Neural-network predictions

* BaV3NS4 (space group C2/m), Ba and V on each other's sites, charge: 0: ML-r2SCAN energy required to interchange two atoms on nearby lattice sites 4.89 eV
* TlAsF$_6$ (space group R-3, no. 148), interchange of one As atom and one Tl atom, charge: 0: ML-r2SCAN energy required to interchange two atoms on nearby lattice sites 4.66 eV
* Ca$_3$SnTe$_4$ (space group Pbcm, no. 57), interchange of one Te atom and one Sn atom, charge: 0: ML-r2SCAN+rVV10 energy required to interchange two atoms on nearby lattice sites 3.60 eV
* BeSc$_2$Se$_4$ (space group Fd-3m, no. 227), interchange of one Be atom and one Sc atom, charge: 0: ML-r2SCAN+rVV10 energy required to interchange two atoms on nearby lattice sites 1.82 eV
* Cr4Pt2O (space group Fd-3m), Pt and Cr on each other's sites, charge: 0: ML-r2SCAN energy required to interchange two atoms on nearby lattice sites 1.18 eV
* InSn$_3$Se$_6$ (space group P2$_1$/m, no. 11), interchange of one In atom and one Sn atom, charge: 0: ML-r2SCAN+rVV10 energy required to interchange two atoms on nearby lattice sites 0.02 eV
* Cu3Au-type HfRh$_3$, interchange of one Rh atom and one Hf atom, charge: 0: ML-r2SCAN energy required to interchange two atoms on nearby lattice sites 2.63 eV
* Cu5AlTe4 (space group P-42m), Te and Al on each other's sites, charge: 0: ML-r2SCAN energy required to interchange two atoms on nearby lattice sites 2.76 eV
* Ca$_2$BAu$_5$ (space group Cmcm, no. 63), interchange of one B atom and one Au atom, charge: 0: ML-r2SCAN energy required to interchange two atoms on nearby lattice sites 2.16 eV
* CoNiC2 (space group Amm2), Ni_Co–Co_Ni double antisite, charge: 0: ML-r2SCAN energy required to interchange two atoms on nearby lattice sites 0.10 eV
* HfTa2Pd9 (space group I4/mmm), Pd and Ta on each other's sites, charge: 0: ML-r2SCAN energy required to interchange two atoms on nearby lattice sites 1.62 eV
* PdGe$_3$Te$_4$ (space group Imm2, no. 44), interchange of one Te atom and one Pd atom, charge: 0: ML-r2SCAN energy required to interchange two atoms on nearby lattice sites 1.25 eV
* SrBiS$_2$Cl (space group P4/nmm, no. 129), interchange of one Bi atom and one Sr atom, charge: 0: ML-r2SCAN+rVV10 energy required to interchange two atoms on nearby lattice sites 0.90 eV
* BaNi$_2$(AsO$_4$)$_2$ (space group R3m, no. 160), interchange of one As atom and one Ni atom, charge: 0: ML-r2SCAN+U energy required to interchange two atoms on nearby lattice sites 3.95 eV
* columbite-type CdNb$_2$O$_6$, interchange of one Nb atom and one Cd atom, charge: 0: ML-r2SCAN energy required to interchange two atoms on nearby lattice sites 1.90 eV
* Cd$_4$NiTe$_5$ (space group R3m, no. 160), interchange of one Cd atom and one Ni atom, charge: 0: ML-r2SCAN+rVV10 energy required to interchange two atoms on nearby lattice sites -0.01 eV
* MgNi2 (space group I4/mmm), Ni and Mg on each other's sites, charge: 0: ML-r2SCAN energy required to interchange two atoms on nearby lattice sites 0.94 eV
* Ge$_4$O$_3$S (space group P-1, no. 2), interchange of one S atom and one O atom, charge: 0: ML-r2SCAN+rVV10 energy required to interchange two atoms on nearby lattice sites 1.01 eV
* Ca$_2$V$_7$Mo$_7$N$_{24}$ (space group Im-3, no. 204), interchange of one Ca atom and one V atom, charge: 0: ML-r2SCAN+U energy required to interchange two atoms on nearby lattice sites 2.79 eV
* Li$_2$CdNa (space group Fm-3m, no. 225), interchange of one Cd atom and one Na atom, charge: 0: ML-r2SCAN energy required to interchange two atoms on nearby lattice sites 0.29 eV
* MoCr$_2$MnAl$_2$ (space group P4mm, no. 99), interchange of one Mn atom and one Mo atom, charge: 0: ML-r2SCAN energy required to interchange two atoms on nearby lattice sites -0.35 eV
* Ag$_4$CdSi$_2$S$_7$ (space group Cc, no. 9), interchange of one Ag atom and one Cd atom, charge: 0: ML-r2SCAN energy required to interchange two atoms on nearby lattice sites 0.13 eV
* BiSnSbO6 (space group P312), Bi and Sn on each other's sites, charge: 0: ML-r2SCAN energy required to interchange two atoms on nearby lattice sites 1.93 eV
* EuIrGa (space group P6$_3$/mmc, no. 194), interchange of one Eu atom and one Ir atom, charge: 0: ML-r2SCAN energy required to interchange two atoms on nearby lattice sites 4.13 eV
* Sr$_2$GaSi$_2$P$_2$Pt$_3$ (space group P3m1, no. 156), interchange of one Pt atom and one Ga atom, charge: 0: ML-r2SCAN energy required to interchange two atoms on nearby lattice sites 1.27 eV
* gamma-PbGe$_4$O$_9$, interchange of one Ge atom and one Pb atom, charge: 0: ML-r2SCAN energy required to interchange two atoms on nearby lattice sites 3.93 eV
* RhHgCd (space group Pmmm, no. 47), interchange of one Rh atom and one Cd atom, charge: 0: ML-r2SCAN energy required to interchange two atoms on nearby lattice sites 1.28 eV
* YNiGe (space group Pnma, no. 62), interchange of one Ni atom and one Ge atom, charge: 0: ML-r2SCAN energy required to interchange two atoms on nearby lattice sites 1.78 eV
* BiSbO$_3$ (space group R3m, no. 160), interchange of one Bi atom and one Sb atom, charge: 0: ML-r2SCAN+rVV10 energy required to interchange two atoms on nearby lattice sites 0.04 eV
* YAu$_4$ (space group I4/m, no. 87), interchange of one Y atom and one Au atom, charge: 0: ML-r2SCAN energy required to interchange two atoms on nearby lattice sites 2.31 eV
* Y4IrTe3 (space group Cmmm), Ir and Y on each other's sites, charge: 0: ML-r2SCAN energy required to interchange two atoms on nearby lattice sites 4.96 eV
* CaTcRuGe$_2$ (space group I-4m2, no. 119), interchange of one Ca atom and one Ru atom, charge: 0: ML-r2SCAN energy required to interchange two atoms on nearby lattice sites 2.82 eV